Estimates from a network trained on simulations for known or invented materials (not first-principles results):

crystal; theory; remark; predicted Tauc gap [eV]
amorphous Ge39S52Si9; ML-r2SCAN with HSE06's shift; "a learned potential made the glass; this method failed a lab check"; 1.31
amorphous Nb42Si13Te45; ML-r2SCAN with HSE06's shift; "a learned potential made the glass; this method failed a lab check"; 1.63
amorphous B44Sn10Te38Se8; ML-r2SCAN with HSE06's shift; "a learned potential made the glass; this method failed a lab check"; 1.20
yttrium scandium hafnium oxide glass (Sc/(Y+Sc+Hf) = 0.13, Hf/(Y+Sc+Hf) = 0.08); ML-r2SCAN with HSE06's shift; "a learned potential made the glass; this method failed a lab check"; 5.32
Sb–Te–S glass (61 at.% Sb, 13 at.% Te and 26 at.% S); ML-r2SCAN with HSE06's shift; "a learned potential made the glass; this method failed a lab check"; 0.48
Ge–As–Te glass (24 at.% Ge, 15 at.% As and 61 at.% Te); ML-r2SCAN with HSE06's shift; "a learned potential made the glass; this method failed a lab check"; 0.60
Hf-Zr-Si-O-N glass (cation ratio Hf:Zr:Si = 52:26:22, N/(N+O) = 0.5); ML-r2SCAN with HSE06's shift; "a learned potential made the glass; this method failed a lab check"; 3.36
amorphous Si52B48 oxide; ML-r2SCAN with HSE06's shift; "a learned potential made the glass; this method failed a lab check"; 8.22
amorphous Nb72Ta19Ti9 oxide; ML-r2SCAN with HSE06's shift; "a learned potential made the glass; this method failed a lab check"; 4.17
TeNbAlOx glass (Te:Nb:Al = 62:19:19); ML-r2SCAN with HSE06's shift; "a learned potential made the glass; this method failed a lab check"; 3.72
Ge–Sb–Te–Se glass (39 at.% Ge, 25 at.% Sb, 28 at.% Te and 8 at.% Se); ML-r2SCAN with HSE06's shift; "a learned potential made the glass; this method failed a lab check"; 0.34
amorphous Ta55P45 oxide; ML-r2SCAN with HSE06's shift; "a learned potential made the glass; this method failed a lab check"; 4.77
amorphous Hf52Fe32La16 oxide; ML-r2SCAN with HSE06's shift; "a learned potential made the glass; this method failed a lab check"; 4.39
amorphous Hf35Cu33B32 oxide; ML-r2SCAN with HSE06's shift; "a learned potential made the glass; this method failed a lab check"; 4.32
amorphous La59Si22Y19 oxynitride with 24% N; ML-r2SCAN with HSE06's shift; "a learned potential made the glass; this method failed a lab check"; 3.64
Ga–Si–Te–Se glass (15 at.% Ga, 49 at.% Si, 14 at.% Te and 22 at.% Se); ML-r2SCAN with HSE06's shift; "a learned potential made the glass; this method failed a lab check"; 1.17